Machine-learning estimates, not calculations

{"formula": "film of α-W(100) on olivine-type BeAl2O4(010)", "xc": "estimated r2SCAN+rVV10", "remark": "this method failed a lab check: work of separation", "W_sep [J m⁻²]": 1.99}
{"formula": "film of rhombohedral Ga2O3(10-11) on orthorhombic Ca2Ge(100)", "xc": "estimated r2SCAN+rVV10", "W_sep [J m⁻²]": 2.39}
{"formula": "film of cubic LiZn(100) on cubic FeSi(100)", "xc": "estimated r2SCAN+rVV10", "remark": "this method failed a lab check: work of separation", "W_sep [J m⁻²]": 2.94}
{"formula": "film of hexagonal MoC(10-10) on orthorhombic BiInO3(110)", "xc": "estimated r2SCAN+rVV10", "remark": "this method failed a lab check: work of separation", "W_sep [J m⁻²]": 1.22}
{"formula": "film of monoclinic Ta2Se3(10-1) on D8m W5Si3(100)", "xc": "estimated r2SCAN+rVV10", "W_sep [J m⁻²]": 1.39}
{"formula": "film of TiSi2(010) (Cmcm) on B1 KI(110)", "xc": "estimated r2SCAN+rVV10", "remark": "this method failed a lab check: work of separation", "W_sep [J m⁻²]": 0.37}
{"formula": "film of tetragonal Pt2Si(112) on sulvanite-type Cu3VSe4(110)", "xc": "estimated r2SCAN+rVV10", "remark": "this method failed a lab check: work of separation", "W_sep [J m⁻²]": 1.23}
{"formula": "film of orthorhombic PdF4(110) on tetragonal SrMoO4(101)", "xc": "estimated r2SCAN+rVV10", "W_sep [J m⁻²]": 0.72}
{"formula": "film of hexagonal C(0001) on body-centered cubic Mo(110)", "xc": "estimated r2SCAN+rVV10", "W_sep [J m⁻²]": 1.4}
{"formula": "P6/mmm BaAg5(10-10) on C2/m Ga2O3(100)", "xc": "estimated r2SCAN+rVV10", "remark": "this method failed a lab check: work of separation", "W_sep [J m⁻²]": 1.22}
{"formula": "film of monoclinic As2Te3(001) on orthorhombic Bi2O2S(021)", "xc": "estimated r2SCAN+rVV10", "W_sep [J m⁻²]": 0.37}
{"formula": "film of hexagonal Zr5Si3(10-10) on hexagonal NbN(10-11)", "xc": "estimated r2SCAN+rVV10", "W_sep [J m⁻²]": 3.6}
{"formula": "I41/amd YSi2(001) on Fm-3m ScS(100)", "xc": "estimated r2SCAN+rVV10", "W_sep [J m⁻²]": 1.21}
{"formula": "I41/amd YSi2(103) on I4/mmm NbGa3(101)", "xc": "estimated r2SCAN+rVV10", "W_sep [J m⁻²]": 2.39}
{"formula": "film of tetragonal Ta2Si(211) on monoclinic B4C(010)", "xc": "estimated r2SCAN+rVV10", "remark": "this method failed a lab check: work of separation", "W_sep [J m⁻²]": 4.76}
{"formula": "Pm-3m MgPd(111) on Pm-3n Nb3Sn(111)", "xc": "estimated r2SCAN+rVV10", "W_sep [J m⁻²]": 3.68}
{"formula": "film of cubic HfRu(110) on orthorhombic TiSi(001)", "xc": "estimated r2SCAN+rVV10", "W_sep [J m⁻²]": 3.46}
{"formula": "Im-3m Mo(100) on P42/nmc ZrO2(101)", "xc": "estimated r2SCAN+rVV10", "remark": "this method failed a lab check: work of separation", "W_sep [J m⁻²]": 2.37}
{"formula": "Im-3m Mo(110) on R-3m AgScO2(11-20)", "xc": "estimated r2SCAN+rVV10", "remark": "this method failed a lab check: work of separation", "W_sep [J m⁻²]": 2.24}
{"formula": "film of orthorhombic Mo2C(101) on trigonal BiPO4(0001)", "xc": "estimated r2SCAN+rVV10", "remark": "this method failed a lab check: work of separation", "W_sep [J m⁻²]": 2.06}
{"formula": "film of orthorhombic AlGaN2(010) [wurtzite (10-10)] on β-TeO3(01-12)", "xc": "estimated r2SCAN+rVV10", "W_sep [J m⁻²]": 1.83}
{"formula": "film of monoclinic CoGe(100) on C49 ZrSi2(001)", "xc": "estimated r2SCAN+rVV10", "W_sep [J m⁻²]": 2.93}
{"formula": "film of CsCl-type VTc(110) on hexagonal Mg(10-11)", "xc": "estimated r2SCAN+rVV10", "W_sep [J m⁻²]": 2.75}
{"formula": "film of orthorhombic ZnCl2(010) on tetragonal CuInSe2(101)", "xc": "estimated r2SCAN+rVV10", "W_sep [J m⁻²]": 0.63}
{"formula": "I4/mmm K2UO4(001) on R-3m Ca2PI(10-14)", "xc": "estimated r2SCAN+rVV10", "W_sep [J m⁻²]": 0.68}
{"formula": "film of cubic ScPt(110) on orthorhombic Sb2S3(100)", "xc": "estimated r2SCAN+rVV10", "remark": "this method failed a lab check: work of separation", "W_sep [J m⁻²]": 1.85}
{"formula": "film of monoclinic NbAs2(001) on orthorhombic ZnSiN2(010)", "xc": "estimated r2SCAN+rVV10", "remark": "this method failed a lab check: work of separation", "W_sep [J m⁻²]": 1.98}
{"formula": "film of cubic PbF2(111) on trigonal Ac2O3(0001)", "xc": "estimated r2SCAN+rVV10", "W_sep [J m⁻²]": 1.32}
{"formula": "tetragonal zirconia-structured ZrO2(001) with a Sr(001) overlayer", "xc": "estimated r2SCAN+rVV10", "remark": "this method failed a lab check: a work of adhesion's change between two substrates", "W_sep [J m⁻²]": 1.17}
{"formula": "RuSi(110) with a Ti(0001) overlayer", "xc": "estimated r2SCAN+rVV10", "remark": "this method has passed no lab check, and failed one on pairs that react", "W_sep [J m⁻²]": 4.54}
{"formula": "film of orthorhombic RuB2(100) on α-W(100)", "xc": "estimated r2SCAN+rVV10", "W_sep [J m⁻²]": 5.1}
{"formula": "film of L12-ordered CuAu3(100) on matlockite-type CaHBr(001)", "xc": "estimated r2SCAN+rVV10", "remark": "this method failed a lab check: work of separation", "W_sep [J m⁻²]": 0.42}